ML-r²SCAN gives CaAlCu [P-62m] a spectral width of the indefinite-permittivity range of 0.00 eV. ML-r²SCAN predicts that Ca3Ga12Ir14Ru10 [Amm2] has a spectral width of the indefinite-permittivity range of 0.00 eV.